compound; method; remark; static dielectric constant
amorphous Si57Ir34Y9 oxynitride with 38% N; ML-r²SCAN; a learned potential made the glass; 11
amorphous Hf44Si33Al23 oxide; ML-r²SCAN; a learned potential made the glass; 10
amorphous (ZrO2)0.457(HfO2)0.4(Ta2O5)0.091(Al2O3)0.051; ML-r²SCAN; a learned potential made the glass; 20
amorphous Si25C26H49 (at.%, 2.078 g/cc); ML-r²SCAN; a learned potential made the glass; 6.3
amorphous Mg42Ta28Ti23Sr7 oxide; ML-r²SCAN; a learned potential made the glass; 17
amorphous Si92N8 oxide; ML-r²SCAN; a learned potential made the glass; 3.9
amorphous Hf62Ca28Ta10 oxide; ML-r²SCAN; a learned potential made the glass; 17
amorphous W20Si55H25 (1.970 g/cc); ML-r²SCAN; a learned potential made the glass; 14
amorphous (HfO2)0.744(In2O3)0.105(Ga2O3)0.058(ZnO)0.093; ML-r²SCAN; a learned potential made the glass; 18
amorphous Si66Al34 oxynitride with 44% N; ML-r²SCAN; a learned potential made the glass; 7.4
amorphous Zn55Ga23In22 oxide; ML-r²SCAN; a learned potential made the glass; 13
amorphous In53P32Zn15 oxide; ML-r²SCAN; a learned potential made the glass; 11